Estimates, from a fitted model

Columns: ML-estimated photoelectric work function [electron volts]; ML-estimated θ_D [K]; ML-estimated bulk modulus [gigapascals]; ML-estimated volume per atom [Å³ per atom]; ML-estimated shear modulus [GPa]
Sb₀.₀₆As₀.₉₄: 4.83 260 42 22.6 28.5
CeAl₂Pt₆: 4.29 250 180 16.65 63
Gd₂In₀.₉₅Si₀.₀₅: 3.32 190 52 28.5 27.5
S₀.₀₉₈RuSe₁.₈₆₂: 5.01 400 160 17.25 99
Au₀.₉₂Co₀.₀₈: 5.16 170 170 16.49 30.7
GaSnTe: 4.64 180 32 30.6 17.4
BiS₃: 4.82 200 29 23.8 18.3
Zr₁.₀₃Se₁.₉₆S₀.₀₄: 5.28 220 36 25.0 23.7